Rough figures, taken from calculations and perturbed at random

We ran approximate HSE06 on aluminum in place of one hafnium atom in HfO2 (Pca21) and found that its (0/-1) level measured from the valence band maximum is 1.33 eV.